A fitted model's guesses for real and hypothetical materials (not simulated directly).

With ML-r2SCAN meta-GGA, we obtain for a (0001) slab of RbCs₂ScV₂O₈ [P3̄m1] a surface energy of 0.35 J/m².
Calculations on In0.875Al0.125P/Zn0.125Cd0.875S on InP(001) with ML-HSE06 + spin-orbit coupling (remark: this method failed a lab check) yield an electron barrier from the first layer into the second of -0.31 eV.
With ML-r2SCAN meta-GGA, we obtain for a (101) slab of La₃YIr₁₂O₂₄ [P2/m] an ionization energy of 4.34 eV.
With ML-r2SCAN+rVV10 with HSE06 band edges, we obtain for Pm-3n V3Sn(110) on Fm-3m CaS(100), fit 2 (remark: this method failed a lab check) an electron barrier of 0.40 eV.
Calculations on amorphous TiYOx (Ti:Y = 51:49) with ML-r2SCAN with HSE06's shift (remark: a learned potential made the glass; this method failed a lab check) yield a predicted Tauc gap of 4.38 eV.
With ML-r2SCAN meta-GGA, we obtain for HfZr2TiPd4 [Ima2] a bulk modulus of 152 GPa.
With ML-r2SCAN+rVV10 with HSE06 band edges, we obtain for a Li dopant on a Cd site in ordered Mg₀.₅Cd₀.₅Se [P4̄m2] (in the growth that favours it most) (remark: further charges may be stable) a formation energy with Fermi level in mid gap of 0.37 eV.
Calculations on amorphous HfZrMgOx (Hf:Zr:Mg = 59:35:6) with ML-r2SCAN meta-GGA (remark: a learned potential made the glass) yield a static dielectric constant of 20.7.
Calculations on a (11̄2) slab of CoH₁₀As₄O₁₆ [P1̄] (from the bulk band edges) with ML-HSE06 hybrid DFT yield an ionization energy of 7.91 eV.
With ML-r2SCAN+rVV10 on a learned potential's paths, we obtain for Ga vacancy migration in ordered GaP₀.₇₅As₀.₂₅ [P4̄3m] (ion charge: 3, path: the easiest) a migration barrier of 1.96 eV.
Calculations on a Se dopant on a Sb site in BeSb₂ [P4₁2₁2] with ML-r2SCAN+rVV10 with HSE06 band edges (remark: further charges may be stable) yield a transition level above valence band (+1/0) of 0.64 eV.
Calculations on the (001) surface of MgZn2N2 [I4/mcm] with ML-r2SCAN meta-GGA yield an ionization energy of 3.41 eV.
With ML-r2SCAN and HSE06, we obtain for La3AuNiS7 [P-1] an electronic permittivity of 7.16.
Calculations on amorphous Zr43Fe35Ba22 oxynitride with 47% N with ML-r2SCAN+rVV10 (remark: a learned potential made the glass) yield a Young's modulus of 90 GPa.
With ML-r2SCAN+rVV10, we obtain for Tl3Y2PuS6 [C2/m] a predicted band gap of 0.95 eV.
Calculations on SrTaF₆ [R3̄m] with ML-r2SCAN meta-GGA (remark: without LO-TO splitting) yield a highest zone-center phonon of 617 cm⁻¹.